Surrogate-model predictions

With ML-estimated r²SCAN+rVV10, we obtain for TeO3(0001) [R-3c] covered by NiSi2(111) [Fm-3m] (remark: this method failed a lab check: work of separation) a separation work of 4.51 J/m^2. Calculations on Im-3m Fe(111) on P63/mmc Ti(0001) with ML-estimated r²SCAN+rVV10 yield a separation work of 5.25 J/m^2.